ML estimates for possibly hypothetical materials

According to ML-r²SCAN, LaPd5 on GaN(000-1) has an interfacial energy of 0.90 J/m².
According to ML-r²SCAN, the RuGa/GaAs(100) metal-semiconductor junction has an interfacial energy of 0.91 J/m².
At the ML-r²SCAN level, the Yb/H-terminated diamond(100) metal-semiconductor junction shows an interfacial energy of 1.05 J/m².
At the ML-r²SCAN level, the Sc3CoC4/3C-SiC(100) metal-semiconductor junction shows an interfacial energy of 1.66 J/m².